Machine-learning estimates, not calculations

| formula | symmetry | case | functional | remark | result |
|---|---|---|---|---|---|
| silicon (Si) | - | (V_Si + Na_i) complex | ML-predicted HSE06 | - | complex binding energy (V_Si′ + Na_i^• → (V_Si-Na_i)^×, positive if bound) 1.02 eV |
| zincblende SiGe | - | (As_Si + Sr_Si) complex, alloy with ordered site occupancy | surrogate HSE06 | - | complex binding energy (EF at the VBM, positive if bound) 0.22 eV |
| monoclinic zirconia | - | (V_Zr + N_i) complex | ML-predicted HSE06 | shallow levels aren't counted | trap depth Ec − Et (5−/6−) 0.72 eV |
| zincblende zinc sulfide | - | (Na_Zn + Ni_i) complex | surrogate HSE06 | shallow levels aren't counted | trap depth Ec − Et (0/−) 1.42 eV |
| wurtzite beryllium oxide | - | diffusion of the Ba_Be-V_Be complex, q=-2 | ML-predicted r²SCAN | - | migration barrier 2.68 eV |
| bixbyite indium oxide | - | Sb_i migration, q=+1 | ML-predicted r²SCAN | - | migration barrier 1.07 eV |
| 2H-MoS2 | P63/mmc | Be on Mo's site next to Se on S's site | estimated HSE06 | - | complex binding energy (neutral pair from neutral constituents, positive if bound) 0.29 eV |
| aluminum nitride (AlN) | - | (C_N + Zn_Al) complex | ML-predicted HSE06 | - | complex binding energy (EF at the VBM, positive if bound) 3.35 eV |
| β-Ga2O3 | C2/m | interstitial C next to interstitial vanadium (V, which isn't a vacancy) | surrogate HSE06 | - | complex binding energy (Fermi level at the host's own trapped hole's level, positive if bound) -1.59 eV |
| cadmium telluride (CdTe) | - | (Cl_i + Li_i) complex | estimated HSE06 | - | complex binding energy (EF at the CBM, positive if bound) 0.53 eV |
| ceria (CeO2) | Fm-3m | N on O's site next to interstitial Na | ML-estimated HSE06 | - | complex binding energy (EF at midgap, positive if bound) 0.39 eV |
| tetragonal SrTiO3 | I4/mcm | Al on Sr's site next to Y on Sr's site | estimated HSE06 | - | complex binding energy (Al_Sr^• + Y_Sr^• → (Al_Sr-Y_Sr)^••, positive if bound) -0.1 eV |
| aluminum arsenide (AlAs) | - | (P_As + Si_Al) complex | ML-HSE06 | - | complex binding energy (P_As^× + Si_Al^• → (P_As-Si_Al)^•, positive if bound) 0.02 eV |
| diamond-cubic Ge | Fd-3m | Pd on Ge's site next to Si on Ge's site | estimated HSE06 | - | complex binding energy (Pd_Ge′ + Si_Ge^× → (Pd_Ge-Si_Ge)′, positive if bound) 0.01 eV |
| HZO (HfZrO4) | Pc | (C_O + Se_O) complex, alloy with ordered site occupancy | surrogate HSE06 | - | complex binding energy (C_O^•• + Se_O^× → (C_O-Se_O)^••, positive if bound) 1.43 eV |
| ferroelectric orthorhombic hafnium oxide | - | (B_Hf + F_O) complex | ML-predicted HSE06 | - | complex binding energy (B_Hf′ + F_O^• → (B_Hf-F_O)^×, positive if bound) 0.9 eV |